- In0.5Al0.5As/ZnSe0.3125Te0.6875 on InP(001): ML-HSE06+SOC (remark: this method failed a lab check) valence-band edge of In0.5Al0.5As above that of ZnSe0.3125Te0.6875 -0.1 eV
- Ge/ZnS0.5Se0.25Te0.25 heterojunction grown on GaSb(001): ML-HSE06+SOC (remark: this method failed a lab check) valence-band edge of Ge above that of ZnS0.5Se0.25Te0.25 1.1 eV
- InP/Al0.1875Ga0.8125As0.625Sb0.375 heterojunction grown on GaSb(001): ML-HSE06+SOC (remark: this method failed a lab check) valence-band edge of InP above that of Al0.1875Ga0.8125As0.625Sb0.375 -0.6 eV
- InGaAs (In fraction 0.6875)/ZnSe heterojunction grown on InAs0.3125P0.6875(110): ML-HSE06+SOC (remark: this method failed a lab check) valence-band edge of In0.6875Ga0.3125As above that of ZnSe 0.8 eV
- Al0.25Ga0.75N/In0.1875Al0.5Ga0.3125N on Al0.0625Ga0.9375N(0001): ML-HSE06+SOC (remark: this method failed a lab check) valence-band edge of Al0.25Ga0.75N above that of In0.1875Al0.5Ga0.3125N -0.1 eV
- AlAs/In0.5625Ga0.4375As0.125P0.875 on GaAs(001): ML-HSE06+SOC (remark: this method failed a lab check) valence-band edge of AlAs above that of In0.5625Ga0.4375As0.125P0.875 -0.2 eV
- GaAsSb (Sb fraction 0.5)/In0.625Al0.25Ga0.125As0.5P0.5 heterojunction grown on InP(110): ML-HSE06+SOC (remark: this method failed a lab check) valence-band edge of GaAs0.5Sb0.5 above that of In0.625Al0.25Ga0.125As0.5P0.5 0.7 eV
- InAs/In0.4375Al0.3125Ga0.25As heterojunction grown on InP(001): ML-HSE06+SOC (remark: this method failed a lab check) valence-band edge of InAs above that of In0.4375Al0.3125Ga0.25As 0.3 eV
- Al0.125Ga0.875As0.875Sb0.125/HgZnS (Hg fraction 0.3125) heterojunction grown on GaAs(110): ML-HSE06+SOC (remark: this method failed a lab check) valence-band edge of Al0.125Ga0.875As0.875Sb0.125 above that of Hg0.3125Zn0.6875S 1.3 eV
- Hg0.5625Cd0.375Mg0.0625S/GaAs on In0.5625Al0.4375P(001): ML-HSE06+SOC (remark: this method failed a lab check) valence-band edge of Hg0.5625Cd0.375Mg0.0625S above that of GaAs -0.8 eV
- InAsP (P fraction 0.6875)/In0.375Al0.0625Ga0.5625As0.125P0.875 heterojunction grown on GaAs(001): ML-HSE06+SOC (remark: this method failed a lab check) valence-band edge of InAs0.3125P0.6875 above that of In0.375Al0.0625Ga0.5625As0.125P0.875 0.4 eV
- Ge/In0.0625Al0.0625Ga0.875As heterojunction grown on ZnSe0.9375Te0.0625(001): ML-HSE06+SOC (remark: this method failed a lab check) valence-band edge of Ge above that of In0.0625Al0.0625Ga0.875As 0.6 eV